Estimates, from a fitted model

For each compound: ML-estimated band gap [eV]; ML-estimated Hill shear modulus [GPa]; ML-estimated Debye temperature θ_D [K]
Mg₂BrN is 3.70 54 454
CeO₁.₅Te₀.₅ is 1.91 45 314
CsPbBr₂.₃₉Cl₀.₆₁ is 2.48 7.6 125
Zn₄MgTe₇ is 1.51 18 198
Zn₂.₀₆Cd₀.₉₄P₂ is 1.08 31 287
Cs₂NbSb₂O₃ is 1.51 13 164
HfRb₄S₄ is 3.34 7.7 158
Mg₂AgGaS₄ is 3.23 20 297
K₂In₂SiS₆ is 3.26 12 216
Cmcm CsGd₀.₆Dy₀.₄ZnSe₃ is 2.73 16 178
Fe₂C₇N₂O₇ is 3.83 12 302
BeP₂Sn is 1.63 52 441
CsGe₂Te₄ is 0.99 7.4 124
Ag₁.₉₇Cd₀.₉₈Sn₀.₀₈₁Ge₀.₀₀₉Si₀.₉₃Se₄ is 1.91 15 185
Sr₆InN₅ is 1.26 31 302
Ba4Bi3S8Cl is 1.43 21 209